Approximate values: calculated results with some random noise added.

In the case of the In0.5Ga0.5P/In0.625Al0.375P heterojunction, coherently strained to (001)-oriented In0.5Ga0.5P, the hole barrier from the first layer into the second from approximate HSE06+SOC is about 0.1 eV.
The hole barrier from the first layer into the second for In0.5Ga0.5Sb/In0.6875Ga0.3125Sb on In0.6875Ga0.3125Sb(001), according to approximate HSE06+SOC, is 0.0 eV.
Evaluating the hole barrier from the first layer into the second for the Cd0.5625Mg0.4375S/MgS0.8125Se0.1875 heterojunction, coherently strained to (001)-oriented Hg0.0625Zn0.9375Se with approximate HSE06+SOC gives about 0.4 eV.
Going by approximate HSE06+SOC, the hole barrier from the first layer into the second for In0.25Al0.75P/Al0.6875Ga0.3125P on GaAs(001) should be -0.06 eV.
The approximate dielectric-dependent hybrid+SOC hole barrier from the first layer into the second for the Ba0.5Sr0.5Hf0.75Ti0.25O3/KNbO3 heterojunction, coherently strained to (001)-oriented Ba0.5Sr0.5Hf0.75Ti0.25O3 is about -0.71 eV.
With the approximate HSE06+SOC functional, the hole barrier from the first layer into the second for the Al0.4375Ga0.5625N/In0.125Al0.875N heterojunction, coherently strained to (0001)-oriented GaN (remark: this method failed a lab check: barrier for holes) works out to -0.01 eV.
Q: What is the approximate HSE06+SOC hole barrier from the first layer into the second for the AlAs/Al0.4375Ga0.5625As heterojunction, coherently strained to (001)-oriented In0.1875Al0.8125As? A: -0.21 eV.
If you need the hole barrier from the first layer into the second for the CdS0.125Te0.875/Cd0.75Mg0.25Te heterojunction, coherently strained to (001)-oriented CdS0.125Te0.875, approximate HSE06+SOC gives -0.06 eV.
System: the AlAs0.8125Sb0.1875/In0.3125Ga0.6875As heterojunction, coherently strained to (001)-oriented InP; functional: approximate HSE06+SOC; hole barrier from the first layer into the second: -0.18 eV.
The predicted hole barrier from the first layer into the second for β-Al0.75Ga1.25O3/β-Al0.5Ga1.5O3 on β-Al1.5Ga0.5O3(−201) (remark: this method failed a lab check: barrier for holes), using approximate dielectric-dependent hybrid+SOC, is -0.25 eV.
The approximate HSE06+SOC hole barrier from the first layer into the second for the Hg0.125Mg0.875S/Ge0.96875Sn0.03125 heterojunction, coherently strained to (110)-oriented Ge is -2.64 eV.
Turning to the AlSb/GaSb heterojunction, coherently strained to (001)-oriented AlSb, the approximate HSE06+SOC hole barrier from the first layer into the second amounts to -0.41 eV.
In approximate dielectric-dependent hybrid+SOC, the hole barrier from the first layer into the second associated with the BaTiO3/PbHfO3 heterojunction, coherently strained to (001)-oriented BaTiO3 is -0.47 eV.
Note on the Al0.625Ga0.375N/Al0.25Ga0.75N heterojunction, coherently strained to (0001)-oriented In0.125Al0.875N (remark: this method failed a lab check: barrier for holes): hole barrier from the first layer into the second with approximate HSE06+SOC is about -0.3 eV.
With the approximate HSE06+SOC functional, the hole barrier from the first layer into the second for the Zn0.4375Cd0.5625Se/Cd0.75Mg0.25S heterojunction, coherently strained to (001)-oriented InP works out to 0.78 eV.
For reference, the approximate HSE06+SOC hole barrier from the first layer into the second for the In0.4375Ga0.5625Sb/InAs heterojunction, coherently strained to (110)-oriented InAs is about 0.90 eV.
